ML-r2SCAN predicts that rhombohedral BaLaY2 (R-3m) has a shear modulus of 14 GPa.
ML-r2SCAN predicts that tetragonal zirconium silicon selenide (ZrSiSe) (P4/nmm) has a shear modulus of 60 GPa.
ML-r2SCAN+rVV10 predicts that TlAg2ICl2 (P21/m) has a shear modulus of 7 GPa.
ML-r2SCAN gives cubic GdCeAl4 (F-43m) a shear modulus of 60 GPa.